Properties predicted by machine learning for materials that may not exist:

TePo₂Br₂ (space group P4̄n2, No. 118) / ML-r2SCAN+rVV10 / hole effective mass mp* 0.9 m_0
ordered CaTe₀.₅Se₀.₅ (space group R3̄m, No. 166) / ML-r2SCAN+rVV10 / hole effective mass mp* 0.6 m_0
Ge₆H₁₀NO₅P (space group P1̄, No. 2) / ML-r2SCAN+rVV10 / hole effective mass mp* 3 m_0
TlFe₂MoF₆ (space group C2, No. 5) / ML-r2SCAN+U / hole effective mass mp* 21 m_0
Ag₂BeMnCl₆ (space group R3, No. 146) / ML-r2SCAN+U+rVV10 / hole effective mass mp* 5 m_0
BaYCuSeS₂ (space group C2, No. 5) / ML-r²SCAN / hole effective mass mp* 1.0 m_0
Ga₂CrVO₆ (space group R3, No. 146) / ML-r2SCAN+U / hole effective mass mp* 8 m_0
Ba₄Y₄Mn₂GeO₁₄ (space group R32, No. 155) / ML-r²SCAN / hole effective mass mp* 11 m_0
K₃Mn₃Tl₅I₇Br₈ (space group P2₁/c, No. 14) / ML-r2SCAN+U+rVV10 / hole effective mass mp* 2.6 m_0
Cs₂HAsO₄·2H₂O (space group P2₁/c, No. 14) / ML-r²SCAN / hole effective mass mp* 29 m_0
KTl₂YCl₆ (space group P2₁/c, No. 14) / ML-r2SCAN+rVV10 / hole effective mass mp* 4 m_0
Cs2TeO4 (space group I4/mmm) / ML-r²SCAN / hole effective mass mp* 4 m_0
NaLi₂(NH₂)₃ (space group Cmcm, No. 63) / ML-r2SCAN+rVV10 / hole effective mass mp* 2.2 m_0
BiMnPaO₆ (space group P312, No. 149) / ML-r2SCAN+U / hole effective mass mp* 1.2 m_0
LiBeAs (space group F4̄3m, No. 216) / ML-r2SCAN+rVV10 / hole effective mass mp* 0.4 m_0
Ba₆Sr₃Sc₂AlSb₃O₂₁ (space group Fdd2, No. 43) / ML-r²SCAN / hole effective mass mp* 2.6 m_0
Se₁₃H₁₈O₂ (space group P1̄, No. 2) / ML-r2SCAN+rVV10 / hole effective mass mp* 4 m_0
AlB₁₅Se₁₆ (space group Cm, No. 8) / ML-r²SCAN / hole effective mass mp* 0.9 m_0
Mn₃H₄As₂O₈ (space group P3̄, No. 147) / ML-r2SCAN+U / hole effective mass mp* 12 m_0
CsP₂O₄(IO₃)₃ (space group Ima2, No. 46) / ML-r²SCAN / hole effective mass mp* 2.8 m_0
C₄H₇BrINS₂ (space group Cc, No. 9) / ML-r2SCAN+rVV10 / hole effective mass mp* 6 m_0
Rb3GdV2O8 (space group P21/m) / ML-r²SCAN / hole effective mass mp* 10 m_0
ZnMg3O6 (space group Cmmm) / ML-r²SCAN / hole effective mass mp* 2.3 m_0
STAS (Sr₃Al₃TaSi₂O₁₄) / ML-r²SCAN / hole effective mass mp* 5 m_0